Crystal & Functional & Result \\
\hline
P21/c La2SiO5(10-1) on Pnma MoO3(100) & ML-r2SCAN+rVV10 with HSE06 band edges & VBM of La$_{2}$SiO$_{5}$ relative to MoO$_{3}$ 2.05 eV \\
hexagonal Si$_{3}$N$_{4}$(10$\bar{1}$0) deposited on rhombohedral Sr$_{3}$P$_{2}$O$_{8}$(01$\bar{1}$2) & ML-r2SCAN+rVV10 with HSE06 band edges & VBM of Si$_{3}$N$_{4}$ relative to Sr$_{3}$P$_{2}$O$_{8}$ 1.89 eV \\
cubic CdTe(110) deposited on orthorhombic Au$_{2}$O$_{3}$(110), lattice match 2 & ML-r2SCAN+rVV10 with HSE06 band edges & VBM of CdTe relative to Au$_{2}$O$_{3}$ 0.69 eV \\
tetragonal NiSi$_{3}$P$_{4}$(102) deposited on orthorhombic BaCeO$_{3}$(010) & ML-r2SCAN+rVV10 with HSE06 band edges & VBM of NiSi$_{3}$P$_{4}$ relative to BaCeO$_{3}$ 2.19 eV \\
tetragonal AgInSe$_{2}$(101) deposited on tetragonal BaWO$_{4}$(001) & ML-r2SCAN+rVV10 with HSE06 band edges & VBM of AgInSe$_{2}$ relative to BaWO$_{4}$ 3.01 eV \\
defect chalcopyrite ZnIn$_{2}$Se$_{4}$(001) deposited on SiC(110) [F$\bar{4}$3m] & ML-r2SCAN+rVV10 with HSE06 band edges & VBM of ZnIn$_{2}$Se$_{4}$ relative to SiC 0.31 eV \\
tetragonal AgIn$_{5}$Se$_{8}$(001) deposited on half-Heusler YPtSb(110) & ML-r2SCAN+rVV10 with HSE06 band edges & VBM of AgIn$_{5}$Se$_{8}$ relative to YPtSb -1.36 eV \\
monoclinic Al$_{2}$O$_{3}$(100) deposited on orthorhombic RuSb$_{2}$(010) & ML-r2SCAN+rVV10 with HSE06 band edges & VBM of Al$_{2}$O$_{3}$ relative to RuSb$_{2}$ -2.49 eV \\
orthorhombic Sr$_{2}$Nb$_{2}$O$_{7}$(010) deposited on cubic Sc$_{2}$O$_{3}$(100) & ML-r2SCAN+rVV10 with HSE06 band edges & VBM of Sr$_{2}$Nb$_{2}$O$_{7}$ relative to Sc$_{2}$O$_{3}$ -0.63 eV \\
monoclinic As$_{2}$Te$_{3}$(001) deposited on trigonal BaSb$_{2}$O$_{6}$(10$\bar{1}$1) & ML-r2SCAN+rVV10 with HSE06 band edges & VBM of As$_{2}$Te$_{3}$ relative to BaSb$_{2}$O$_{6}$ 3.46 eV \\
trigonal SrZn$_{2}$P$_{2}$(10$\bar{1}$1) deposited on tetragonal CuInSe$_{2}$(110) & ML-r2SCAN+rVV10 with HSE06 band edges & VBM of SrZn$_{2}$P$_{2}$ relative to CuInSe$_{2}$ 0.40 eV \\
Fm-3m NaBr(110) on P-3m1 SnS2(0001) & ML-r2SCAN+rVV10 with HSE06 band edges & VBM of NaBr relative to SnS$_{2}$ 0.34 eV \\
trigonal CaCd$_{2}$As$_{2}$(0001) deposited on orthorhombic BiNbO$_{4}$(010), lattice match 2 & ML-r2SCAN+rVV10 with HSE06 band edges & VBM of CaCd$_{2}$As$_{2}$ relative to BiNbO$_{4}$ 2.65 eV \\
P63/mmc MoS2(0001) on Pnma SnS(100) & ML-r2SCAN+rVV10 with HSE06 band edges & VBM of MoS$_{2}$ relative to SnS -0.79 eV \\
half-Heusler ZrCoBi(110) deposited on rhombohedral Ga$_{2}$O$_{3}$(10$\bar{1}$1) & ML-r2SCAN+rVV10 with HSE06 band edges & VBM of ZrCoBi relative to Ga$_{2}$O$_{3}$ 3.57 eV \\
monoclinic TaON(100) deposited on tetragonal CuGaSe$_{2}$(110) & ML-r2SCAN+rVV10 with HSE06 band edges & VBM of TaON relative to CuGaSe$_{2}$ -2.17 eV \\